ML-r2SCAN+rVV10 gives AuTlBr4 (C2/c) a vibrational free energy (298 K) of -78 meV/atom. ML-r2SCAN meta-GGA predicts that AgNb3 (Pm-3n) has a vibrational free energy (298 K) of -33 meV/atom. ML-r2SCAN meta-GGA gives Mg2MnGa3 (Cmcm) a vibrational free energy (298 K) of -19 meV/atom. ML-r2SCAN+rVV10 predicts that InFe2Ag3S3O3 (Cm) has a vibrational free energy (298 K) of -12 meV/atom. ML-r2SCAN meta-GGA predicts that ordered Ba0.5Sr0.5MoO4 (R-3) has a vibrational free energy (298 K) of 21 meV/atom. ML-r2SCAN meta-GGA predicts that Sm2MgPdO6 (P21/c) has a vibrational free energy (298 K) of 38 meV/atom. ML-r2SCAN meta-GGA predicts that NiSiO (Imm2) has a vibrational free energy (298 K) of 36 meV/atom. ML-r2SCAN+rVV10 gives TmKTe2 (R-3m) a vibrational free energy (298 K) of -61 meV/atom. ML-r2SCAN meta-GGA predicts that RhIrMoTi (F-43m) has a vibrational free energy (298 K) of -18 meV/atom. ML-r2SCAN+rVV10 predicts that AgBaLiTe2 (I-4m2) has a vibrational free energy (298 K) of -59 meV/atom. ML-r2SCAN meta-GGA gives NiNb2O6 (Pbcn) a vibrational free energy (298 K) of 47 meV/atom. ML-r2SCAN+rVV10 gives TiF4 (titanium(IV) fluoride) (I4/mmm) a vibrational free energy (298 K) of 24 meV/atom.